Surrogate-model predictions

| Compound | Method | Remark | Work of separation [J/m²] |
|---|---|---|---|
| Pm-3m CoGa(110) on I-42d ZnGeAs2(110) | ML-estimated r²SCAN+rVV10 | this method failed a lab check: work of separation | 1.7 |
| Pm-3m FeCo (110)/P4/nmm LaCuOSe (100) stack | ML-estimated r²SCAN+rVV10 | this method failed a lab check: work of separation | 1.8 |
| P42/mnm Ti2N(110) on P63/mmc MoTe2(0001) | ML-estimated r²SCAN+rVV10 | this method failed a lab check: work of separation | 1.8 |
| P42/mnm CoGa3 (100)/Pnma NiSi (111) stack | ML-estimated r²SCAN+rVV10 | - | 2.8 |
| I4/m Nb5Te4 (110)/P63/mmc Os (10-10) stack | ML-estimated r²SCAN+rVV10 | - | 2.5 |
| I4/mmm Y2BiO2 (101)/P63/mmc BaAgP (0001) stack | ML-estimated r²SCAN+rVV10 | this method failed a lab check: work of separation | 0.6 |
| I41/a CaMoO4 (001)/Fm-3m Xe (111) stack | ML-estimated r²SCAN+rVV10 | - | 0.2 |
| Pm-3n Nb3Te(110) on Pna21 CdP2(100) | ML-estimated r²SCAN+rVV10 | this method failed a lab check: work of separation | 3 |
| Ru(0001) on KBr(110) (rock salt structure) | ML-estimated r²SCAN+rVV10 | this method failed a lab check: a work of adhesion's change between two substrates | 0.7 |
| Pm-3m BaSnO3(100) on P4/nmm LaOF(001) | ML-estimated r²SCAN+rVV10 | - | 2 |
| P63mc CdBr2 (0001) [4H polytype]/C2/c ZnSiO3 (100) stack | ML-estimated r²SCAN+rVV10 | - | 0.3 |
| P6222 NbSi2 (0001)/P63/mcm Y5Ge3 (0001) stack | ML-estimated r²SCAN+rVV10 | - | 2.7 |
| P63/mmc Er (10-10)/P4/mbm Mo3B2 (100) stack | ML-estimated r²SCAN+rVV10 | - | 4 |
| I4/mmm Ba2SnO4 (001)/P63/mmc K3As (0001) stack | ML-estimated r²SCAN+rVV10 | - | 0.4 |
| Pa-3 CuS2 (100)/Fm-3m ScS (100) stack | ML-estimated r²SCAN+rVV10 | - | 2 |
| Pm-3m TmTl (100)/Pnma GeS (100) stack | ML-estimated r²SCAN+rVV10 | this method failed a lab check: work of separation | 2.3 |
| R-3m CaCN2 (01-12)/R-3c LaAlO3 (11-20) stack | ML-estimated r²SCAN+rVV10 | - | 1.1 |
| Pm-3m RuAl(100) on I4/mcm SrS2(100) | ML-estimated r²SCAN+rVV10 | this method failed a lab check: work of separation | 2.8 |
| P6/mmm ThNi2 (10-11)/Pm-3m ScAl3 (111) stack | ML-estimated r²SCAN+rVV10 | - | 2.8 |
| Pnnm PtO2 (110)/Fm-3m LiH (100) stack | ML-estimated r²SCAN+rVV10 | - | 2.2 |
| Cmcm TiSi2 (010)/R-3m RbSmS2 (11-20) stack | ML-estimated r²SCAN+rVV10 | this method failed a lab check: work of separation | 1.4 |
| Pm-3m HoRh (111)/P-3m1 Tm2O2S (0001) stack | ML-estimated r²SCAN+rVV10 | this method failed a lab check: work of separation | 1.8 |
| P6/mmm VB2 (10-12)/Fm-3m LaS (100) stack | ML-estimated r²SCAN+rVV10 | - | 2.2 |
| interface between Ru (0001) and NiSi (111) | ML-estimated r²SCAN+rVV10 | this method has passed no lab check, and failed one on pairs that react | 4.7 |
| interface between Au (001) and CaTiO3 (001) | ML-estimated r²SCAN+rVV10 | this method failed a lab check: a work of adhesion's change between two substrates | 0.8 |
| Fm-3m Co2MnSn (100)/R-3m KDyS2 (10-14) stack | ML-estimated r²SCAN+rVV10 | this method failed a lab check: work of separation | 1.7 |
| F-43m TaRuSb (110)/P21/c As2Se3 (010) stack | ML-estimated r²SCAN+rVV10 | - | 1.4 |
| Fd-3m YPt2 (110)/Pnma LaFeO3 (100) stack | ML-estimated r²SCAN+rVV10 | this method failed a lab check: work of separation | 2.1 |
| P42/mnm TaO2 (100)/Pm-3m TmIn3 (110) stack | ML-estimated r²SCAN+rVV10 | - | 1.2 |
| Fm-3m HoS(100) on I4/mmm Ca4P2O(001) | ML-estimated r²SCAN+rVV10 | this method failed a lab check: work of separation | 0.9 |
| Pm-3m NdCd (111)/Fm-3m YB12 (111) stack | ML-estimated r²SCAN+rVV10 | - | 3.8 |
| interface between Re (0001) and β-gallia-structured Ga2O3 (100) | ML-estimated r²SCAN+rVV10 | this method failed a lab check: a work of adhesion's change between two substrates | 1.1 |